Estimates, from a fitted model

ML-estimated temperature of fusion [K]:
Cs3Er2CoBr12 = 864
PrRhSi = 1738
Tm2P = 2140
AgH = 696
Cu0.9Zn1.1O = 1376
Sc3Pd5 = 1675
Sm2Zr17 = 1678
NdGa15O24 = 1819